Estimates, from a fitted model

Columns: ML-estimated band gap [electronvolts]; ML-estimated Debye temperature [K]; ML-estimated volume per atom [Å³]; ML-estimated shear modulus [gigapascals]; ML-estimated highest phonon frequency [cm⁻¹]
SrAgAsS3: 2.2 230 23 18.9 367
AgGa0.98Al0.02Se2: 1.8 201 24 17.6 286
Ba2MgS6W: 1.6 268 24 29.8 465
As0.2P0.8: 0.28 290 20 23.4 473
BaCu0.7V0.3SF [No. 129]: 1.6 274 19.3 32.8 382
Cs2ZnSn3O8: 3.7 307 16.9 33.5 764
Ca5Fe3O9F: 2.3 495 12.3 55 661
La3Si2BrO8: 6.0 402 14.9 49.0 986
In2CuTe2As: 0.69 210 29 22.6 213
Cs2AgBi0.9Sb0.1Br6: 2.1 137 36 8.9 181
Sr2AlBiSe5: 1.9 211 28 21.8 358
Rb(SbSe2)2: 1.4 152 31 10.4 228
In0.95B0.05GaSb2: 0.36 232 31 27.3 326
Ga1.2Al0.8SnGeS6: 2.3 251 24 17.8 503
Sb1.7P0.3Te3: 0.42 164 31 17.6 215
ScZnRhO4: 2.5 468 11.3 63 654
NaInSe0.02Te1.98 [No. 140]: 1.6 155 31 11.6 197
Sr3Pr2N4O12: 3.5 309 14.2 23.1 1254
Li2MgGe: 0.9 463 16.8 35.5 359
Ge3As2: 0.78 298 21 35.9 248
LaCa4Co3O10: 1.4 460 12.3 62 685
AlAgSe0.93S1.07 [No. 122]: 2.9 238 22 19.1 436
Bi2S2.7Te0.3: 0.74 188 26 20.0 267
MgZnMo3O8: 1.7 503 10.9 74 842
CdZn4N3Cl3F6: 4.4 247 16.2 16.7 1116
Zn0.77Mn0.23Ga2Se4: 2.4 250 24 24.5 275
SnC2N2O2: 3.8 219 15.7 10.0 2319
CeYTe3: 0.73 194 32 23.4 176
EuMn0.8Fe0.2O3 [No. 62]: 1.3 425 11.7 67 638
RbSn2Cl5: 3.9 165 29 9.0 248
Gd15K8N25: 1.0 317 17.4 43.9 717
NaVH2O4: 3.3 396 11.2 18.7 2401